Estimated by a model fitted to DFT

Q: What does ML-HSE06 give for Pd migration by the interstitial mechanism in WSe2 (P63/mmc) (bulk 2H, charge 0)?
A: The diffusion barrier is 1.05 eV.